Machine-learning estimates, not calculations

{"formula": "4H-SiC", "case": "Si_C-F_Si associate", "xc": "surrogate HSE06", "binding energy E_b for E_F = E_v + E_g/2 (positive means attraction) [eV]": 2.64}
{"formula": "orthorhombic HfO2", "sg": "Pca2_1", "case": "Sn_Hf-C_O associate", "xc": "ML-predicted HSE06", "binding energy E_b for (C_O–Sn_Hf)^{+2} formed from C_O^{+2} + Sn_Hf^{0} (positive means attraction) [eV]": 1.23}
{"formula": "theta-Al2O3", "sg": "C2/m", "case": "Li_i-K_i associate", "xc": "ML-estimated HSE06", "binding energy E_b for n-type limit, E_F = E_c (positive means attraction) [eV]": 1.06}